Wherever a method is named below, the value is a machine-learned estimate of what it would give, not a calculation or measurement. Some random noise has been added.

Note that the surrogate r2SCAN dopant segregation energy (positive if the dopant prefers the semiconductor interior to every interface site) for a single Ru interstitial at the interface of Si(110) with an overlayer of RuO2 (remark: an idealized interface) is about -0.5 eV.
Surrogate HSE06 puts the pair binding energy (neutral charge states, negative if unbound) for the Ta-on-Ge substitution immediately neighbouring Zr substituting for Ge in germanium at about 2.00 eV.
If you need the defect-defect binding energy for the nearest-neighbour pair of the Li_Ga substitutional defect and an interstitial Pd atom in GaAs (F-43m) (remark: all defects neutral), surrogate HSE06 gives 1.6 eV.
For a pair of adjacent defects in wurtzite ZnO comprising interstitial Zn and Sb substituting for O (remark: all defects neutral), surrogate HSE06 gives the binding energy as 1.7 eV.
